To the reader: each result here is what a machine-learned model estimates the named functional would give, not a calculation or measurement. Some random noise has been added.

Note on the Al (111)/CrB-structured TaB (111) interface with boron at 0.21 monolayer coverage (remark: this method has passed no lab check, and failed one on pairs that react): film-substrate work of separation (including relaxation, with the impurity remaining on the surface where it is more stable) with ML-predicted r²SCAN+rVV10 is about 3.0 J/m^2.
If ML-predicted r²SCAN+rVV10 is used for a film of CuAu (101) on C40-structured TaSi2 (11-21) with 7.8 manganese atoms per square nanometre at the interface (remark: this method has passed no lab check, and failed one on pairs that react), the resulting relaxed separation energy per unit area is about 3.0 J/m^2.
ML-predicted r2SCAN puts the work of separation (relaxed separated slabs minus the joined interface, per unit area, with the impurity on its preferred side) for the NiAl (110)/bixbyite-structured Sc2O3 (110) stack with an amount of carbon equivalent to 0.58 ML between the layers (remark: not checked against measurements) at 1.6 J/m^2.
Entry for Sn-terminated 211 MAX-structured Zr2SnC (0001) coated with Al3Sc (111), with an amount of boron equivalent to 0.50 ML at the boundary (remark: this method has passed no lab check, and failed one on pairs that react): ML-predicted r²SCAN+rVV10 relaxed work of adhesion = about 1.4 J/m^2.
